compound	symmetry	system	functional	remark	result
GeS2	No. 142	Cr-for-Ge substitution	ML-r2SCAN+rVV10 with HSE06 band edges	further charges may be stable	acceptor ionization energy (0/1-) 2.0 eV
Fe6Au2C (iron gold carbide)	No. 225	-	ML-r2SCAN meta-GGA	-	bulk modulus B 177 GPa
Cu2Zn	P63/mmc	(21-30) surface	ML-r2SCAN meta-GGA	-	work function φ 4.5 eV
Sc7TiIn6N9O	No. 25	-	ML-r2SCAN meta-GGA	-	bulk modulus B 98 GPa
amorphous Al85Hf12Ta3 oxide	-	-	ML-r2SCAN with HSE06's shift	a learned potential made the glass; this method failed a lab check	estimated Tauc optical gap 5.6 eV
LaScSe3 (lanthanum scandium selenide)	No. 63	(011) facet	ML-r2SCAN meta-GGA	-	ionisation energy 5.9 eV
amorphous Si-Ba-W-O-N (cation ratio Si:Ba:W = 47:31:22, N/(N+O) = 0.25)	-	-	ML-r2SCAN+rVV10	a learned potential made the glass	E-modulus 61 GPa
MoTe2O7	No. 2	-	ML-r2SCAN+U	-	ion-clamped dielectric constant 4.7